ML-r²SCAN gives monoclinic La3Rh2Zn4 in C2/m a Young's modulus of 44.3 GPa. ML-r²SCAN predicts that FeGa4 in Im-3m has a Young's modulus of 133 GPa. ML-r²SCAN+D4 gives Lu8Pu3Se18 in C2/m a Young's modulus of 56 GPa. ML-r²SCAN gives hexagonal Ca2HfCrSi2N2 in P63/mmc a Young's modulus of 200 GPa. ML-r²SCAN predicts that orthorhombic Se2ZnSb in Amm2 has a Young's modulus of 43.4 GPa. ML-r²SCAN+U predicts that triclinic Cr4O5F2 in P1 has a Young's modulus of 215 GPa. ML-r²SCAN gives MnFe9Au2 in P4/mmm a Young's modulus of 143 GPa. ML-r²SCAN predicts that trigonal SrInAlGe2 in P3m1 has a Young's modulus of 83 GPa.